Estimates for ideal, clean interfaces

TiSi$_{2}$ (021) [Cmcm]/trigonal HfTe$_{2}$ (0001) stack | ML-estimated r2SCAN+rVV10 | interfacial work of separation 0.41 J m⁻²
WC-type MoP (0001)/cubic ZnS (110) stack | ML-estimated r2SCAN+rVV10 (remark: this method failed a lab check: work of separation) | interfacial work of separation 2.32 J m⁻²
trigonal Ta$_{2}$C (01-11)/cubic LaRh$_{2}$ (111) stack | ML-estimated r2SCAN+rVV10 | interfacial work of separation 2.98 J m⁻²
orthorhombic Y$_{3}$TaO$_{7}$ (100)/cubic InAs (110) stack | ML-estimated r2SCAN+rVV10 | interfacial work of separation 0.74 J m⁻²
bcc Ta (111)/orthorhombic AgCuS (001) stack | ML-estimated r2SCAN+rVV10 (remark: this method failed a lab check: work of separation) | interfacial work of separation 3.81 J m⁻²
Pm-3m AuZn(110) on P42/mnm TiO2(110) | ML-estimated r2SCAN+rVV10 (remark: this method failed a lab check: work of separation) | interfacial work of separation 0.85 J m⁻²
hexagonal Hf (0001)/cubic Ca (110) stack | ML-estimated r2SCAN+rVV10 | interfacial work of separation 1.74 J m⁻²
orthorhombic NiGe (101)/tetragonal CaO$_{2}$ (001) stack | ML-estimated r2SCAN+rVV10 (remark: this method failed a lab check: work of separation) | interfacial work of separation 2.67 J m⁻²
LiCl (110)–Pb (001) interface | ML-estimated r2SCAN+rVV10 (remark: this method failed a lab check: a work of adhesion's change between two substrates) | interfacial work of separation 0.27 J m⁻²
fcc Co (100)/β-TeO$_{3}$ (11-20) stack | ML-estimated r2SCAN+rVV10 (remark: this method failed a lab check: work of separation) | interfacial work of separation 3.52 J m⁻²
rock-salt InTe (110)/trigonal MgI$_{2}$ (01-11) stack | ML-estimated r2SCAN+rVV10 (remark: this method failed a lab check: work of separation) | interfacial work of separation 0.25 J m⁻²
monoclinic TaSe$_{3}$ (10-2)/orthorhombic Sr$_{3}$GeO (100) stack | ML-estimated r2SCAN+rVV10 (remark: this method failed a lab check: work of separation) | interfacial work of separation 1.41 J m⁻²